ML-r2SCAN+rVV10 predicts that 1L-phosphorene/TiN(100) has a work of separation without relaxation of 0.93 J/m2.

ML-r2SCAN+rVV10 gives 1L-BiOCl/Tl(0001) a work of separation without relaxation of 0.33 J/m2.

ML-r2SCAN+rVV10 gives 1L-Sb$_2$Te$_3$/ZrSiS a work of separation without relaxation of 0.33 J/m2.

ML-r2SCAN+rVV10 gives 1L-SnO/ZrTe$_2$ a work of separation without relaxation of 0.21 J/m2.

ML-r2SCAN+rVV10 predicts that 1L-ZrS$_2$/Cd(0001) has a work of separation without relaxation of 0.59 J/m2.

ML-r2SCAN+rVV10 gives 1L-MoSi$_2$N$_4$/IrTe$_2$ a work of separation without relaxation of 0.29 J/m2.

ML-r2SCAN+rVV10 predicts that 1L-WSi$_2$N$_4$/Fe(110) has a work of separation without relaxation of 0.44 J/m2.

ML-r2SCAN+rVV10 gives 1L-GeSe/Ru(10$\bar{1}$1) a work of separation without relaxation of 3.70 J/m2.

ML-r2SCAN+rVV10 predicts that 1L-ZrS$_3$/Cu(111) has a work of separation without relaxation of 1.50 J/m2.

ML-r2SCAN+rVV10 gives monolayer PtSe2 on CuZn(110) a work of separation without relaxation of 0.92 J/m2.

ML-r2SCAN+rVV10 predicts that 1L-GaS/ZrTe$_2$ has a work of separation without relaxation of 0.23 J/m2.

ML-r2SCAN+rVV10 gives 1L-WSSe (S side down)/RhTe$_2$ a work of separation without relaxation of 0.31 J/m2.

ML-r2SCAN+rVV10 predicts that monolayer WSSe (S side down) on Nb2CS2 has a work of separation without relaxation of 0.34 J/m2.

ML-r2SCAN+rVV10 predicts that 1L-ZrS$_2$/Re(10$\bar{1}$0) has a work of separation without relaxation of 2.69 J/m2.

ML-r2SCAN+rVV10 gives 1L-SnO/Nb(110) a work of separation without relaxation of 1.57 J/m2.

ML-r2SCAN+rVV10 predicts that 1L-MoTe$_2$/ZrSiSe has a work of separation without relaxation of 0.31 J/m2.

ML-r2SCAN+rVV10 gives monolayer WSSe (Se side down) on Pd(110) a work of separation without relaxation of 1.34 J/m2.

ML-r2SCAN+rVV10 gives 1L-ZrNCl/Cu(110) a work of separation without relaxation of 0.51 J/m2.

ML-r2SCAN+rVV10 gives 1L-WSSe (S side down)/In(101) a work of separation without relaxation of 0.42 J/m2.

ML-r2SCAN+rVV10 gives 1L-ZrNCl/Ag(111) a work of separation without relaxation of 0.42 J/m2.

ML-r2SCAN+rVV10 predicts that 1L-SnO/TiSe$_2$ has a work of separation without relaxation of 0.24 J/m2.

ML-r2SCAN+rVV10 gives monolayer BiOBr on Sn(101) a work of separation without relaxation of 0.26 J/m2.

ML-r2SCAN+rVV10 gives 1L-PtTe$_2$/CoSi$_2$(110) a work of separation without relaxation of 1.15 J/m2.

ML-r2SCAN+rVV10 predicts that monolayer phosphorene on Pt3Sn(111) has a work of separation without relaxation of 2.09 J/m2.